In place of calculations or measurements, all entries below give a machine-learned model's estimate of what the named method would yield. Some random noise has been added.

[ML-r2SCAN+rVV10] The work of separation (relaxed, with the impurity staying on whichever surface gives the lower energy) for the Cr(110)/MgO(110) (rock salt structure) interface with S at a dose of 8.0e14 cm^-2 (remark: this method failed a lab check: a work of adhesion's change between two substrates) is about 0.8 J/m2.
With exchange and correlation described by ML-HSE06, the binding energy (energy released when two neutral defects form a neutral pair) for the nearest-neighbour configuration of a single B interstitial and Br substituting for O in HfO2 (Pca21) is about -1.14 eV.
For H on a host lattice site with a single Li interstitial as its nearest neighbour in Ge (Fd-3m), the ML-HSE06 binding energy (cost of moving the two defects far apart, all species neutral) is about 1.07 eV.
Using ML-r2SCAN, we find that the relaxed work of separation for the interface between Ir(111) and ZnO(10-10) (wurtzite structure) containing Cl at a coverage of 0.38 ML (remark: not checked against measurements) is 0.35 J/m2.
Density functional theory with ML-HSE06 puts the pair stabilization energy (energy saved by combining two neutral defects into a neutral complex) for cubic BN containing one O atom in place of a host N atom and an extra Cu atom between lattice sites as nearest neighbours at about 1.95 eV.
For reference, the ML-HSE06 pair dissociation energy (energy needed to split the neutral pair into isolated neutral defects) for the nearest-neighbour pair of C at a site normally held by O and Ta substituting for Hf in monoclinic HfO2 is 3.4 eV.
Q: What is the ML-r2SCAN+rVV10 interfacial work of separation for the CuPd(110)/X1 oxyorthosilicate-type La2SiO5(-101) boundary decorated with F impurities at 8.3e14 cm⁻² (remark: this method failed a lab check: a work of adhesion's change between two substrates)? A: 1.5 J/m².
Note that the ML-r2SCAN work of separation after relaxation for an interface holding H at 0.29 monolayer coverage between Pd(111) and Pt-ended delafossite-type PtCoO2(0001) (remark: not checked against measurements) is about 3.2 J/m².
Q: What is the ML-HSE06 pair binding energy (energy of the isolated neutral defects minus that of the neutral pair) for the nearest-neighbour pair of an extra N atom on the monolayer and one Cr atom adsorbed on the sheet in monolayer MoSe2? A: 2.4 eV.
For the binding energy for the Se_O substitutional defect in the first coordination shell of a single Au interstitial in zircon, ZrSiO4 (remark: all defects neutral), the ML-HSE06 value is 1.23 eV.
